Estimates for ideal, clean interfaces

1. Fm-3m Cu(111) on Pm-3n Nb3Au(111): ML-r2SCAN+rVV10 interface separation energy 3.5 J m-2